Output of a DFT surrogate for known or invented materials (not simulated directly)

When Sc3Ni4 (R-3) is calculated with ML-r²SCAN, the reflectance (550 nm) is 52.8 %.
When Pt5Cu3 (Cmmm, orthorhombic) is calculated with ML-r²SCAN, the reflectance (550 nm) is 69.3 %.
When Mo5Si3C (P63/mcm, hexagonal) is calculated with ML-r²SCAN, the reflectance (550 nm) is 53.0 %.
We ran ML-r²SCAN on Ca2Pt3CuGa4 (P-4m2, tetragonal) and found that its reflectance (550 nm) is 67.3 %.
We ran ML-r²SCAN on La3Pt4Bi2Sb2 (Immm, orthorhombic) and found that its reflectance (550 nm) is 47.2 %.
When BaRuBi4 (Pmma) is calculated with ML-r²SCAN, the reflectance (550 nm) is 51.6 %.
When Y3Cu4Nb2 (C2/m, monoclinic) is calculated with ML-r²SCAN, the reflectance (550 nm) is 56.5 %.
We ran ML-r²SCAN on Ti2Ni3In4 (Cmce) and found that its reflectance (550 nm) is 49.1 %.